Surrogate-model predictions

ML-r2SCAN+rVV10 gives R-3m Pt2Te3(0001) on P-31m InSiTe3(0001) (remark: this method failed a lab check: work of separation) a work of separation of 0.4 J/m². ML-r2SCAN+rVV10 gives Os(0001) in contact with SnO2-terminated BaSnO3(001) (remark: this method failed a lab check: a work of adhesion's change between two substrates) a work of separation of 2.29 J/m². ML-r2SCAN+rVV10 gives a TiSi2(111) [Fddd]/orthorhombic Sn2S3(001) junction (remark: this method failed a lab check: work of separation) a work of separation of 0.6 J/m². ML-r2SCAN+rVV10 gives a monoclinic CaGa4O7(110)/cubic CaF2(110) junction a work of separation of 1.33 J/m².